{"compound": "potassium uranium oxide K2UO4", "space_group": "I4/mmm", "system": "(001) surface plane", "method": "ML-r2SCAN+rVV10", "ionization potential [eV]": 4.1}
{"compound": "Ti2PdPtCu2In2", "space_group": "P-4m2", "method": "ML-r2SCAN", "plasma frequency [eV]": 2.8}
{"compound": "Cu2BeSiTe4", "space_group": "I-42m", "system": "Sm on Cu's site", "method": "ML-HSE06", "remark": "further charges may be stable; 4f levels left out", "E(+/0) - E_VBM [eV]": 0.4}
{"compound": "β-Al0.5Ga1.5O3–β-Al0.75In0.25GaO3 heterointerface, (−201) orientation, at the in-plane lattice constant of β-Al1.25In0.5Ga0.25O3", "method": "an ML model of a dielectric-dependent hybrid + spin-orbit coupling", "remark": "this method failed a lab check", "band offset CBM(β-Al0.75In0.25GaO3) − CBM(β-Al0.5Ga1.5O3) [eV]": 0.2}
{"compound": "Ta3GaSe4O4", "space_group": "P2_1/c", "method": "ML-r2SCAN+rVV10", "electron effective mass [m₀]": 0.9}
{"compound": "SrBi2Ta2O9(110)/Ho2O3(110) heterostructure", "method": "ML-r2SCAN+rVV10 with HSE06 band edges", "remark": "4f levels left out", "band offset VBM(SrBi2Ta2O9) − VBM(Ho2O3) [eV]": 0.0}
{"compound": "Rb2ZnZrSeS3", "space_group": "Cm", "method": "ML-r2SCAN", "electron effective mass [m₀]": 0.6}
{"compound": "Hf4GeSe5", "space_group": "P-3", "method": "ML-HSE06", "estimated Eg [eV]": 0.0}
{"compound": "GaP–In0.375Ga0.625As0.8125Sb0.1875 heterointerface, (110) orientation, at the in-plane lattice constant of InP", "method": "ML-HSE06 + spin-orbit coupling", "remark": "this method failed a lab check", "band offset CBM(In0.375Ga0.625As0.8125Sb0.1875) − CBM(GaP) [eV]": -0.1}
{"compound": "GaAs/In0.3125Al0.6875As0.125P0.875 on GaP(001)", "method": "ML-HSE06 + spin-orbit coupling", "remark": "this method failed a lab check", "band offset CBM(In0.3125Al0.6875As0.125P0.875) − CBM(GaAs) [eV]": -0.4}
{"compound": "barium europium niobium oxide Ba2EuNbO6", "space_group": "C2/m", "system": "(111) surface plane, from the bulk band edges", "method": "ML-r2SCAN", "ionization potential [eV]": 5.2}
{"compound": "lithium cadmium tin sulfide Li2CdSnS4", "space_group": "Pmn2_1", "system": "point defect Al(Sn)", "method": "ML-r2SCAN with HSE06 band edges", "remark": "further charges may be stable", "E(+/0) - E_VBM [eV]": 0.7}
{"compound": "Ru", "space_group": "P6_3/mmc", "system": "dilute Al dopant", "method": "ML-r2SCAN", "enthalpy of solution from the pure element [eV]": -0.6}
{"compound": "a-Sb37S63", "method": "ML-r2SCAN+D3", "remark": "a learned potential made the glass", "estimated Eg excluding tail states [eV]": 1.7}
{"compound": "MgS0.4375Se0.5625–Cd0.5625Mg0.4375S heterointerface, (001) orientation, at the in-plane lattice constant of GaSb", "method": "ML-HSE06 + spin-orbit coupling", "remark": "this method failed a lab check", "band offset VBM(MgS0.4375Se0.5625) − VBM(Cd0.5625Mg0.4375S) [eV]": -0.1}
{"compound": "LaZn5(0001) on a LiRhO2(0001) substrate", "method": "ML-r2SCAN+rVV10", "remark": "this method failed a lab check", "work of separation per unit area [J m-2]": 1.4}
{"compound": "Y2Bi2SbP3O16", "space_group": "P2/c", "method": "ML-r2SCAN", "static dielectric constant κ": 17}
{"compound": "barium strontium zinc antimonide Ba5SrZnSb6", "space_group": "I4_122", "method": "ML-r2SCAN+rVV10", "ΔHf [eV atom⁻¹]": -1.1}
{"compound": "ordered In0.25Ga1.75O3", "space_group": "P-1", "system": "point defect Mg(In)", "method": "ML-HSE06", "remark": "further charges may be stable", "E(0/-) - E_VBM [eV]": 0.8}
{"compound": "yttrium magnesium indium telluride YMgInTe3", "space_group": "Cmcm", "system": "(010) surface plane, from the bulk band edges", "method": "ML-HSE06", "ionization potential [eV]": 4.7}
{"compound": "barium cobalt nitride BaCoN", "space_group": "I4_1md", "system": "(112) surface plane", "method": "ML-r2SCAN", "E_surf [J m-2]": 0.7}
{"compound": "iron boride Fe3B4", "space_group": "Immm", "system": "(112) surface plane", "method": "an ML model of the study of adsorption in HSE06 (starting from r2SCAN+rVV10's structures)", "adsorption energy E_ads of CO calculated with the HSE06 hybrid functional [eV]": -1.3}
{"compound": "titanium niobium silicide Ti3NbSi2", "space_group": "P4/mmm", "method": "ML-r2SCAN", "ΔHf [eV atom⁻¹]": -0.6}
{"compound": "indium aluminum oxide InAlO3", "space_group": "P6_3/mmc", "system": "point defect F(O)", "method": "ML-r2SCAN with HSE06 band edges", "remark": "further charges may be stable", "E(+/0) - E_VBM [eV]": 4.0}
{"compound": "a-(La2O3)0.326(Al2O3)0.225(HfO2)0.45", "method": "ML-r2SCAN+rVV10", "remark": "a learned potential made the glass", "density [g/cm3]": 6.5}
{"compound": "BaAu2O4(112) on a Cu2O(110) substrate", "method": "ML-r2SCAN+rVV10", "remark": "this method failed a lab check", "work of separation per unit area [J m-2]": 2.1}
{"compound": "amorphous Al69Si31 oxynitride with 50% N", "method": "ML-r2SCAN+rVV10", "remark": "a learned potential made the glass", "density [g/cm3]": 3.0}
{"compound": "SmRe2Si2", "space_group": "I4/mmm", "system": "(116) surface", "method": "ML-r2SCAN", "work function Φ [eV]": 4.0}
{"compound": "Y56Ti44 metallic glass", "method": "ML-r2SCAN", "remark": "a learned potential made the glass", "E_form [eV atom⁻¹]": 0.2}
{"compound": "a-Ge13Sb26Se61", "method": "ML-r2SCAN+rVV10", "remark": "a learned potential made the glass", "tensile modulus [GPa]": 18}
{"compound": "ordered In0.625Al0.375", "space_group": "I4/mcm", "method": "ML-r2SCAN, quasi-harmonic to first order", "mean linear thermal expansion coefficient at 300 K from r2SCAN [ppm/°C]": 23}
{"compound": "Ta2Nb3Ag5P10O40", "space_group": "C2/m", "method": "ML-r2SCAN", "electronic contribution to the dielectric constant": 3.4}